# Approximate values from a learned model for materials that may not exist

Q: What does ML-DFT (r2SCAN) give for orthorhombic VNb2N3 in Pnma, orthorhombic?
A: The ε2 at 1.5 eV excluding the intraband (Drude) term is 28.7.